formula, method, remark, hole barrier from the first layer into the second [eV]
"Ga0.6875In0.3125As/In0.125Ga0.875As0.875P0.125 interface, coherently strained to (001)-oriented GaAs", ML-HSE06 + SOC, this method failed a lab check, 0.15